Estimates for ideal, clean interfaces

Q: What does estimated r2SCAN+rVV10 give for Cmmm Ta5B6(010) on P6/mmm ZrB2(10-11)?
A: The W_sep is 5 J/m^2.

Q: What does estimated r2SCAN+rVV10 give for P-4m2 InGaAs2(100) [zincblende (110)] on Fd-3m Gd2Sn2O7(110)?
A: The W_sep is 0.68 J/m^2.